Estimated by a model fitted to DFT

We ran ML-estimated r2SCAN+rVV10 on MoN(11-20) (P6<sub>3</sub>mc) on a NaScO<sub>2</sub>(0001) (R-3m) substrate (remark: this method failed a lab check: work of separation) and found that its ideal work of separation is 0.6 J/m^2. We ran ML-estimated r2SCAN+rVV10 on SrTl(110) (Pm-3m) on a MgV<sub>2</sub>O<sub>6</sub>(001) (C2/m) substrate (remark: this method failed a lab check: work of separation) and found that its ideal work of separation is 1.3 J/m^2.